Output of a DFT surrogate:

FeSr₂Te₆Ti (P4/mmm, #123), V(Te) (q = 0) defect, Te-rich growth conditions by ML-r2SCAN+U => formation energy 0.40 eV
As₂Na₃Sr (C2/m, #12), V(Na) (q = 0) defect, Na-rich growth conditions by ML-r2SCAN meta-GGA => formation energy 1.21 eV
AgAl₂La₂MnO₂ (P-4m2, #115), V(O) (q = 0) defect, O-rich growth conditions by ML-r2SCAN meta-GGA => formation energy 6.30 eV
Cd₄Se₆Si (Cc, #9), V(Se) (q = 0) defect, Se-rich growth conditions by ML-r2SCAN+rVV10 => formation energy 2.16 eV
Cu3GaAl8O15 (P1), neutral Cu vacancy, Cu-rich by ML-r2SCAN meta-GGA => formation energy -0.16 eV
Hf₂Y (P6₃/mmc, #194), V(Y) (q = 0) defect, Y-rich growth conditions by ML-r2SCAN meta-GGA => formation energy 2.58 eV
La₃NSc (Pm-3m, #221), V(La) (q = 0) defect, La-rich growth conditions by ML-r2SCAN+rVV10 => formation energy 1.75 eV
Cs₃O₄RbSn (P2₁/c, #14), V(O) (q = 0) defect, O-rich growth conditions by ML-r2SCAN meta-GGA => formation energy 3.31 eV
BiPO3 (P21/c), neutral Bi vacancy, Bi-rich by ML-r2SCAN+rVV10 => formation energy 1.88 eV
La₃MnSi₅ (Imma, #74), V(Mn) (q = 0) defect, Mn-rich growth conditions by ML-r2SCAN meta-GGA => formation energy 0.59 eV
O₈SnTi₃ (Immm, #71), V(Ti) (q = 0) defect, Ti-rich growth conditions by ML-r2SCAN meta-GGA => formation energy 14.51 eV
SrMgIn4S8 (P21/m), neutral Mg vacancy, Mg-rich by ML-r2SCAN+rVV10 => formation energy 5.72 eV